KBe2MoF8 (space group #2) / ML-HSE06 hybrid DFT / estimated band gap: 4.38 eV
CoTi2NbN5 (space group #12) / ML-HSE06 hybrid DFT / estimated band gap: 0.56 eV
Hf2NiRuSb2 (space group I-42d) / ML-GW (G0W0 from r2SCAN) / estimated band gap: 0.86 eV
BSiSe3 (space group #2) / ML-DD-r2SCANH with spin-orbit coupling / estimated band gap: 3.27 eV
KPd3O4 (space group Pm-3n) / ML-HSE06 hybrid DFT / estimated band gap: 0.00 eV
PbV2O7 (space group #163) / ML-HSE06 hybrid DFT / estimated band gap: 3.36 eV
LiLu2AgZn8S12 (space group #22) / ML-HSE06 hybrid DFT / estimated band gap: 2.90 eV
AgGa7Ge8O28 (space group #1) / ML-HSE06 hybrid DFT / estimated band gap: 1.99 eV
Fr2AgAlF6 (space group Fm-3m) / ML-HSE06 hybrid DFT / estimated band gap: 5.44 eV
AgAuGa2Te4 (space group #82) / ML-HSE06 hybrid DFT / estimated band gap: 0.74 eV
BiCu2O4 (space group Fddd) / ML-HSE06 hybrid DFT / estimated band gap: 0.03 eV
SrNiTiS3 (space group #11) / ML-HSE06 hybrid DFT / estimated band gap: 0.34 eV
RbInO2 (space group #166) / ML-HSE06+D3 / estimated band gap: 3.67 eV
Ba2LaGa11O20 (space group #8) / ML-HSE06 hybrid DFT / estimated band gap: 4.68 eV
Na2BiTiNb3O4F16 (space group P1) / ML-HSE06 hybrid DFT / estimated band gap: 5.52 eV
Y4Ni3IrPd4 (space group #123) / ML-HSE06 hybrid DFT / estimated band gap: 0.00 eV
AgCuPO4 (space group #63) / ML-GW (G0W0 from r2SCAN) / estimated band gap: 2.35 eV
Y4CoCr3O12 (space group P-1) / ML-HSE06 hybrid DFT / estimated band gap: 3.29 eV
Ca8Zr3Sn3GeO22 (space group R32) / ML-HSE06 hybrid DFT / estimated band gap: 5.25 eV
Zn4Se3Cl2 (space group #31) / ML-HSE06 hybrid DFT / estimated band gap: 2.95 eV
K11TlAg4F18 (space group #12) / ML-HSE06 hybrid DFT / estimated band gap: 3.35 eV
MgCoSb6 (space group C2/m) / ML-HSE06 hybrid DFT / estimated band gap: 0.00 eV
In4HfRu(BO3)6 (space group P-1) / ML-HSE06 hybrid DFT / estimated band gap: 2.24 eV
BaZnOS (space group #186) / ML-PBE0 / estimated band gap: 4.33 eV